A fitted model's guesses for known or invented materials (not calculations):

rhombohedral Sr2AgP (#166)
functional: ML-DFT-r2SCAN
valence-band separation Ev1 − Ev2: 0.009 eV

monoclinic Tl2Cd3Cl8 (#12)
functional: ML-r2SCAN+rVV10
valence-band separation Ev1 − Ev2: 0.070 eV

monoclinic Sr3N2 (#12)
functional: ML-DFT-r2SCAN
valence-band separation Ev1 − Ev2: 0.049 eV

orthorhombic CsMg2Zn2P3 (#47)
functional: ML-DFT-r2SCAN
valence-band separation Ev1 − Ev2: 0.003 eV

monoclinic BaSrMgSb2 (#12)
functional: ML-r2SCAN+rVV10
valence-band separation Ev1 − Ev2: 0.124 eV

monoclinic Ge14H10CdAs2O5 (#13)
functional: ML-r2SCAN+rVV10
valence-band separation Ev1 − Ev2: 0.012 eV

Ca4GaB3Cl4O24 (I-4)
functional: ML-DFT-r2SCAN
valence-band separation Ev1 − Ev2: 0.003 eV

trigonal LiKPtF6 (#163)
functional: ML-DFT-r2SCAN
valence-band separation Ev1 − Ev2: 0.000 eV

MnMgRb2Cl6 (R-3)
functional: ML-r2SCAN+rVV10
valence-band separation Ev1 − Ev2: 0.020 eV

rhombohedral Y2H4Se (#166)
functional: ML-DFT-r2SCAN
valence-band separation Ev1 − Ev2: 1.689 eV

orthorhombic C17H14FSO (#33)
functional: ML-r2SCAN+rVV10
valence-band separation Ev1 − Ev2: 0.001 eV

trigonal Li6HfTi2N6 (#147)
functional: ML-DFT-r2SCAN
valence-band separation Ev1 − Ev2: 0.008 eV

C5H5F5O2Rh (P-1)
functional: ML-r2SCAN+rVV10
valence-band separation Ev1 − Ev2: 0.089 eV

Rb4Y4HfZrSe12 (Pm)
functional: ML-r2SCAN+rVV10
valence-band separation Ev1 − Ev2: 0.004 eV

Si3As2Se6 (R-3m)
functional: ML-r2SCAN+rVV10
valence-band separation Ev1 − Ev2: 0.253 eV

tetragonal K5NaO2Te (#123)
functional: ML-r2SCAN+rVV10
valence-band separation Ev1 − Ev2: 0.000 eV

monoclinic Li2TiS3 (#12)
functional: ML-DFT-r2SCAN
valence-band separation Ev1 − Ev2: 0.007 eV

cubic NdYTa2O8 (#215)
functional: ML-DFT-r2SCAN
valence-band separation Ev1 − Ev2: 0.001 eV

monoclinic SrTi2TeO8 (#12)
functional: ML-DFT-r2SCAN
valence-band separation Ev1 − Ev2: 0.279 eV

Rb2CdTi2O6 (C2221)
functional: ML-DFT-r2SCAN
valence-band separation Ev1 − Ev2: 0.005 eV

orthorhombic K5NbO4F2 (#38)
functional: ML-r2SCAN+rVV10
valence-band separation Ev1 − Ev2: 0.008 eV

Sn5O(AsO4)6 (R-3)
functional: ML-DFT-r2SCAN
valence-band separation Ev1 − Ev2: 0.000 eV

orthorhombic Sr2YGaTe5 (#36)
functional: ML-r2SCAN+rVV10
valence-band separation Ev1 − Ev2: 0.002 eV

monoclinic CsPaWO6 (#14)
functional: ML-DFT-r2SCAN
valence-band separation Ev1 − Ev2: 0.002 eV